Source of all values: a machine-learned model estimating the named method's output, not calculations or measurements. Some random noise has been added.

Method: ML-HSE06; property: binding energy (separated minus paired, all defects neutral); structure: substitutional F on the O site paired with a single C atom replacing O at nearest-neighbour distance in cuprite Cu2O; value: 2.46 eV.
As for a pair of adjacent defects in SiC (P63mc) comprising Sb substituting for Si and an extra Co atom between lattice sites (remark: all defects neutral), the binding energy with ML-HSE06 comes out at about 0.6 eV.
In the ML-HSE06 description of Co occupying one Ga site immediately neighbouring one Sn atom in place of a host Ga atom in GaN (P63mc), the pair binding energy (neutral charge states, negative if unbound) is about 0.7 eV.
Note on an interstitial W atom immediately neighbouring S at a site normally held by As in BAs: binding energy (neutral pair relative to its separate neutral parts, positive if bound) with ML-HSE06 is 0.73 eV.
Checked the ML-HSE06 pair binding energy (neutral charge states, negative if unbound) for the 1NN complex of Ga on the Hf sublattice with Sc occupying one Hf site in HfZrO4 (Pc) and got about 0.32 eV.
In ML-HSE06, the pairwise binding energy associated with a pair of adjacent defects in zinc-blende AlAs comprising S at a site normally held by As and one W atom in an interstitial position (remark: all defects neutral) is 0.23 eV.
The ML-HSE06 functional places the pair dissociation energy (energy needed to split the neutral pair into isolated neutral defects) for a single Mo interstitial as a nearest neighbour of substitutional Co on the W site in bulk 2H-WSe2 at about 3.7 eV.
Here the neutral complex binding energy for substitutional Te on the O site in the first coordination shell of a single Cu atom replacing Si in SiO2 (P3221) is given by ML-HSE06 as about 4.4 eV.
In the ML-HSE06 description of the Sb_O substitutional defect with an interstitial Ni atom as its nearest neighbour in θ-Al2O3, the binding energy (separated minus paired, all defects neutral) is 3.93 eV.
